# ML estimates for possibly hypothetical materials (not first-principles results)

[ML-r2SCAN+rVV10] CdS₂ (space group Pa3̄): bulk modulus K = 72 GPa